Estimates, from a fitted model

For each compound: ML-estimated band gap [electron volts]; ML-estimated bulk modulus B [GPa]; ML-estimated formation enthalpy [eV/atom]; ML-estimated Debye temperature [K]; ML-estimated thermal conductivity λ [W/(cm K)]
BaBe2Zn6As6 = 0.74 63 -0.46 314 0.0259
Ca$_{0.03}$Mg$_{1.04}$Ga$_{1.94}$O$_4$ = 5.33 180 -2.57 614 0.097
Cs4PbBr3.6Cl2.4 = 3.94 11.6 -1.85 113 0.00276
Cs1.4Rb0.6AgBiBr6 = 2.16 21.7 -1.24 134 0.00292
BaEuAgSe$_3$ = 1.52 44.6 -1.67 188 0.0085
H6C2SeS0.95O0.05Br2 = 2.79 9.7 -0.17 180 0.0110
Cd0.958La0.042O = 2.67 141 -1.42 333 0.0446
Cs$_2$GeSe$_4$ = 2.07 13.5 -0.91 130 0.0057
Sr$_2$Y$_{0.4}$Pr$_{0.6}$NbO$_6$ = 3.94 131 -3.37 436 0.0162
BaCaPdO3 = 1.45 102 -2.36 393 0.0255
In$_3$AlAs$_4$ = 0.95 63 -0.37 267 0.071
Pr$_3$Sc$_2$Al$_3$O$_{12}$ = 5.45 170 -3.74 568 0.0347
LuFe$_{1.8}$Nb$_{0.2}$O$_4$ = 1.17 142 -2.50 400 0.0318
BaAg$_2$Sn$_{0.85}$Si$_{0.15}$S$_4$ (I222, #23) = 1.85 39.6 -0.91 193 0.0053
SrCaSiSe4 = 3.07 37.3 -1.59 232 0.0103
SrZnGeS$_4$ = 3.44 41.8 -1.22 287 0.0146